Estimates, from a fitted model

Columns: ML-estimated atomic volume [Å^3]; ML-estimated melting point [K]; ML-estimated Debye temperature Θ_D [K]; ML-estimated formation energy [eV atom⁻¹]
Pr5Ga2Ir5 intermetallic: 21.7 1534 193 -0.73
Si2TeSe3: 29.6 811 145 -0.47
NiLiC3S3N3: 17.14 650 252 -0.03
Ba2Zn2O5 (Pbam): 14.96 1568 326 -2.2
Na3Nb5CoO15 (sodium niobium cobalt oxide): 11.80 1552 480 -2.6
Nb6HBr11: 25.4 879 159 -1.0
LaCsO8Se2: 16.44 1132 266 -1.8
H4C4S3Cl: 14.15 452 228 0.05
Ga6SeI3F5: 24.1 762 176 -1.6
Mn2Cu5V4H2O18: 11.50 1157 407 -1.7
NdAgSi (neodymium silver silicide): 21.3 1624 308 -0.61
Ga10Zn3LaH3O21: 10.49 1546 474 -2.2
LiAgH4MoO6: 10.94 636 274 -1.4
CH6BrF4N3: 10.98 300 234 -0.74
SnCsBr2O7F: 17.86 705 208 -0.8
TbPrW2O9 (terbium praseodymium tungsten oxide) (Pnma): 13.56 1815 355 -2.9